Machine-learning estimates for materials that may not exist:

[ML-r²SCAN+rVV10] SrZrO3(010) [Pnma] with a KrF2(112) [I4/mmm] overlayer (remark: this method failed a lab check): interfacial work of separation = 1.36 J/m^2
[ML-r2SCAN] tetragonal Y-Pd-Au compound YPd5Au2 (#139): ΔH_f = -0.52 eV per atom
[ML-r2SCAN] MoAl on amorphous SiO2 (remark: a learned potential made the glass): unrelaxed work of separation = 0.74 J/m^2
[ML-HSE06 with spin–orbit coupling] interface of Si0.65625Ge0.21875Sn0.125 with Si1−xGex (x = 0.21875), strained to Si0.75Ge0.25 (001) (remark: this method failed a lab check): valence band discontinuity ΔE_v (positive if higher in Si0.65625Ge0.21875Sn0.125) = 0.43 eV